All values below are estimates from a machine-learned model of what the named method would give, not calculations or measurements. Some random noise has been added.

Within ML-HSE, the binding energy of the complex (positive means attraction) for neutral defects for a vacancy of Al next to Na on Al's site in zinc-blende AlAs (F-43m) comes to about 1.0 eV.
For reference, the ML-HSE binding energy (positive if they attract) (between neutral defects) for the Coᵢ–F_O pair in zircon-type ZrSiO₄ is -0.2 eV.
We consider the magnesium(0001)/lanthanum hexaboride (111) interface after the addition of Zr at 1.08 monolayer coverage (remark: this method has passed no lab check, and failed one on pairs that react), for which the ML-r²SCAN+rVV10 relaxed work of adhesion is about 2.1 J/m².
System: Cu on Ge's site next to Pt on Si's site in zinc-blende SiGe (F-43m, an ordered alloy); functional: ML-HSE; Eb for neutral pair from neutral constituents (positive = bound): 0.6 eV.
System: a Co–Fe defect pair (Co$_{\mathrm{Si}}$–Fe$_{\mathrm{i}}$) in zincblende Si$_{0.5}$Ge$_{0.5}$ (chemically ordered alloy); functional: ML-HSE; binding energy (positive if they attract) (between neutral defects): 1.8 eV.
Property: interfacial work of separation (both surfaces relaxed, impurity retained by the one that binds it more strongly); system: the tantalum(110)/N-ended ditantalum nitride (1̄21̄1) interface with C impurities at 7.8e14 cm⁻² (remark: this method has passed no lab check, and failed one on pairs that react); ML-r²SCAN+rVV10 value: 4.39 J/m².
With ML-r²SCAN+rVV10, the relaxed work of adhesion for the iridium(111)/vanadium nitride (001) boundary decorated with S at an areal density of 3.3 nm^-2 (remark: this method has passed no lab check, and failed one on pairs that react) is about 1.1 J/m².
